Q: What does ML-r2SCAN give for Sr3GaHfP2 (Imm2, #44)?
A: The plasma frequency is 2.04 eV.

Q: What does ML-r2SCAN give for In in the Ag matrix (T = 800 K)?
A: The free energy of solute segregation to grain boundaries is -0.11 eV.

Q: What does ML-HSE06+SOC give for In0.0625Al0.9375N/In0.25Al0.75N grown on GaN(0001) (remark: this method failed a lab check)?
A: The conduction band step from In0.0625Al0.9375N to In0.25Al0.75N is -0.95 eV.

Q: What does ML-r2SCAN+rVV10 give for potassium bismuth sulfide (R-3m, #166)?
A: The effective mass of holes is 1.54 m_e.

Task: estimate the ML-r2SCAN result for crystalline Ca3W on amorphous Al2O3 with 4.5 O/nm² between them (remark: a learned potential made the glass; this method failed a lab check).
Answer: EWF 3.14 eV

Task: estimate the ML-HSE06 result for a B-on-Sn antisite defect (BSn) in B4SnSe7 (Pc, #7) (remark: further charges may be stable).
Answer: transition level ε(+/0) measured from the VBM 0.86 eV

Q: What does ML-r2SCAN+U give for Ba4Cu3O6F2 (I4/mmm)?
A: The heat of formation is -2.36 eV/atom.

Task: estimate the ML-r2SCAN with HSE06 band edges result for C incorporated on the As sublattice (CAs) in CdGa4As4S (R3m, #160) (remark: further charges may be stable).
Answer: acceptor ionization energy (0/-) 0.03 eV